Crystal & Symmetry & Case & Method & Remark & Result \\
\hline
Pd5ZnAl4 & P4/mmm & - & ML-r²SCAN & - & solar absorptivity of the opaque material 23.6 % \\
Na3AgO4 & P21 & - & ML-r2SCAN+U shifted to the HSE06 gap & - & refractive index extrapolated to infinite wavelength 2.08 \\
amorphous Ca76Zr17Co7 & - & - & ML-r²SCAN & a learned potential made the glass & mean bond distance 3.566 Å \\
Al(111)–Sr-terminated SrHfO$_{3}$(101) interface & - & - & ML-r2SCAN+rVV10 & - & vertical distance across the interface 2.56 Å \\
C$_{12}$H$_{16}$Br$_{2}$N$_{4}$Pd & No. 14 & - & ML-r2SCAN+rVV10 shifted to the HSE06 gap & - & optical anisotropy Δn (589 nm) 0.201 \\
Ag(111) on V-ended V3Si(111) (A15 structure) & - & - & ML-r2SCAN+rVV10 & this method failed a lab check & contact angle (CA) 9 deg \\
C18Li10N4O4Sr & P-1 & - & ML-r2SCAN+rVV10 & - & minimum lattice contribution to the thermal conductivity 1.62 W/(m K) \\
Li$_{3}$NbSe$_{2}$S$_{2}$ & No. 35 & (1 1 1) facet, from the bulk band edges & ML-HSE06 & - & electron affinity χ 3.03 eV \\